Estimates for ideal, clean interfaces

We ran ML-predicted r2SCAN+rVV10 on TaRu(101) with a Re(0001) overlayer and found that its work of separation is 5.19 J/m². When Pm-3m Sc3InN(110) on Pnma YScO3(100) is calculated with ML-predicted r2SCAN+rVV10 (remark: this method failed a lab check: work of separation), the work of separation is 1.74 J/m². When NbRu(101) with a PaN(100) overlayer is calculated with ML-predicted r2SCAN+rVV10, the work of separation is 3.28 J/m². We ran ML-predicted r2SCAN+rVV10 on Pd2Ge(10-10) with a CuAl2(101) overlayer and found that its work of separation is 3.01 J/m².